Machine-learning estimates for known or invented materials (not first-principles results)

Compound & Space group & System & Functional & Remark & Result \\
\hline
Na$_{5}$TlO$_{4}$ (sodium thallium oxide) & P$\bar{1}$ & - & ML-DFT-HSE06 & - & electronic permittivity 3.15 \\
CaNi$_{2}$AsP & I4mm & - & ML-DFT-r2SCAN & - & energy of formation -0.82 eV per atom \\
Tb2SmAg3Sn3 & Cm & - & ML-DFT-r2SCAN & - & energy of formation -0.65 eV per atom \\
Hf$_{2}$Ti$_{3}$Sb$_{2}$ (hafnium titanium antimonide) & C2/m & (101) slab & ML-DFT-PBEsol & - & surface energy 1.53 J/m² \\
CdSb$_{2}$ (cadmium antimonide) & Pna2$_{1}$ & - & ML-r²SCAN+rVV10 & without LO-TO splitting & top optical phonon 190 cm⁻¹ \\
amorphous La51Si38Mg11 oxynitride with 28% N & - & - & an ML model of a learned potential & - & density 4.96 g/cm³ \\
Ba$_{3}$Ni$_{4}$Si$_{4}$ (barium nickel silicide) & Immm & (103) slab & ML-DFT-r2SCAN & - & adsorption energy of H by r2SCAN -0.58 eV \\
Tl2OsO5 & P21/c & - & ML-DFT-r2SCAN & without LO-TO splitting & top optical phonon 868 cm⁻¹ \\
Li$_{2}$GaAlSe$_{4}$ (lithium gallium aluminum selenide) & I$\bar{4}$ & - & ML-DFT-r2SCAN & - & mean electron mass 0.39 electron masses \\
LiSbO$_{3}$(010) surface & C2/c & from the bulk band edges & ML-DFT-HSE06 & - & ionization potential 8.60 eV \\
FrDyTe$_{2}$ (francium dysprosium telluride) & R$\bar{3}$m & - & ML-r²SCAN+rVV10 & - & shear modulus 18.3 GPa \\
C$_{4}$H$_{6}$PtS$_{6}$ & P2$_{1}$/c & - & ML-DFT-HSE06 & - & predicted band gap 2.03 eV \\
Y$_{2}$PtZrS$_{6}$ (yttrium platinum zirconium sulfide) & P2$_{1}$/m & - & ML-DFT-r2SCAN & - & mean electron mass 0.66 electron masses \\
amorphous Si58Sr30Ti12 oxynitride with 12% N & - & - & ML-DFT-r2SCAN & a learned potential made the glass & formation energy -2.86 eV/atom \\
intermetallic SrCu$_{3}$In$_{2}$(20$\bar{2}$1) surface & P6/mmm & - & ML-DFT-r2SCAN & - & work function 3.43 eV \\
TlPb4Ca8 & R-3m & neutral Ca vacancy, Ca-rich & ML-r²SCAN+rVV10 & - & defect formation energy 1.51 eV \\